Output of a DFT surrogate for known or invented materials (not first-principles results).

At the ML-r2SCAN meta-GGA level, the (301) face of Li₂Zn (I4/mmm) shows an electron work function of 3.2 eV.
At the ML-HSE06 hybrid DFT level, silver aluminum ditelluride (Cm) shows a high-frequency relative permittivity of 7.2.